{"compound": "amorphous Hf₀.₆₁Si₀.₂₅Sr₀.₁₄Ox", "method": "ML-r2SCAN+rVV10", "remark": "a learned potential made the glass", "density [g/cm3]": 6.88}
{"compound": "amorphous S₀.₆₄Ge₀.₂₈Te₀.₀₈", "method": "ML-r2SCAN+rVV10", "remark": "a learned potential made the glass", "density [g/cm3]": 2.90}
{"compound": "amorphous Fe₀.₆₁Al₀.₂Nb₀.₁₉", "method": "ML-r2SCAN", "remark": "a learned potential made the glass", "density [g/cm3]": 6.97}
{"compound": "amorphous aluminum silicon calcium oxynitride (Al₀.₄Si₀.₄Ca₀.₂O₀.₇₀₂N₀.₅₉₈)", "method": "ML-r2SCAN+rVV10", "remark": "a learned potential made the glass", "density [g/cm3]": 2.95}